BiInY$_{6}$Te$_{8}$ (P-42m, #111) | ML-DFT-r2SCAN | modulus of rigidity 27 GPa
a-Al$_{0.49}$Si$_{0.48}$Y$_{0.03}$O$_{0.696}$N$_{0.696}$ | ML-DFT-r2SCAN (remark: a learned potential made the glass) | ε(0) 9